Surrogate-model predictions

the hexagonal LaGa2(10-12)/bct In(001) interface was studied in ML-r2SCAN+rVV10, where its work of interfacial separation equals 1.77 J/m^2.
Within ML-r2SCAN+rVV10, the cubic ZrN(100)/tetragonal Pr2O2Te(101) interface (remark: this method failed a lab check: work of separation) is found to have a work of interfacial separation of 0.86 J/m^2.
Within ML-r2SCAN+rVV10, the cubic SrHg(100)/tetragonal LaOF(001) interface (remark: this method failed a lab check: work of separation) is found to have a work of interfacial separation of 1.06 J/m^2.
the A15 W(110)/tetragonal NbPd3(112) interface was studied in ML-r2SCAN+rVV10, where its work of interfacial separation equals 4.63 J/m^2.
P63/mmc Nb4AlC3(0001) on Fd-3m ZrMo2(111) was studied in ML-r2SCAN+rVV10, where its work of interfacial separation equals 5.61 J/m^2.
Within ML-r2SCAN+rVV10, the rhombohedral KBrO3(11-20)/trigonal CaMg2N2(10-11) interface is found to have a work of interfacial separation of 0.65 J/m^2.
Within ML-r2SCAN+rVV10, the B1 HoS(100)/cubic CdF2(110) interface (remark: this method failed a lab check: work of separation) is found to have a work of interfacial separation of 2.06 J/m^2.
Within ML-r2SCAN+rVV10, the tetragonal Nb4O5(100)/orthorhombic HfSi(001) interface is found to have a work of interfacial separation of 2.9 J/m^2.